{"compound": "monoclinic Ba5Mo2O10", "space_group": "#9", "method": "ML-r²SCAN+U", "remark": "without LO-TO splitting", "highest zone-center phonon frequency [cm-1]": 778}
{"compound": "monoclinic Lu3AsO3", "space_group": "#12", "method": "ML-DFT (r2SCAN)", "remark": "without LO-TO splitting", "highest zone-center phonon frequency [cm-1]": 607}
{"compound": "triclinic Tl3GeTe3", "space_group": "#2", "method": "ML-r²SCAN+rVV10", "remark": "without LO-TO splitting", "highest zone-center phonon frequency [cm-1]": 237}
{"compound": "triclinic Sr2TiSiO6", "space_group": "#2", "method": "ML-DFT (r2SCAN)", "remark": "without LO-TO splitting", "highest zone-center phonon frequency [cm-1]": 947}
{"compound": "trigonal Y3Be9Co3Ge4Pt4", "space_group": "#164", "method": "ML-DFT (r2SCAN)", "remark": "without LO-TO splitting", "highest zone-center phonon frequency [cm-1]": 596}
{"compound": "trigonal Ca3FeYO6", "space_group": "#164", "method": "ML-r²SCAN+U", "remark": "without LO-TO splitting", "highest zone-center phonon frequency [cm-1]": 635}
{"compound": "cubic Li6MgH8", "space_group": "#225", "method": "ML-DFT (r2SCAN)", "remark": "without LO-TO splitting", "highest zone-center phonon frequency [cm-1]": 1310}
{"compound": "BaLiTiSe3", "space_group": "Cmcm", "method": "ML-DFT (r2SCAN)", "remark": "without LO-TO splitting", "highest zone-center phonon frequency [cm-1]": 366}